compound & method & remark & Schottky barrier Φ_p [eV] \\
\hline
Ni2In3 in contact with GaAs(100) & ML-r2SCAN with HSE06 band edges & this method failed a lab check & 0.5 \\
NbNi3 on O-terminated diamond(110) & ML-r2SCAN with HSE06 band edges & this method failed a lab check & 1.9 \\
CaAg in contact with ZnO(0001) & ML-r2SCAN with HSE06 band edges & this method failed a lab check & 2.8 \\
Mo2B on c-BN(110) & ML-r2SCAN with HSE06 band edges & this method failed a lab check & 2.8 \\